Estimated by a model fitted to DFT

Crystal	Symmetry	Case	Theory	Migration barrier [eV]
3C-SiC	F$\bar{4}$3m	interstitial P diffusion, q=+1	estimated HSE	2.01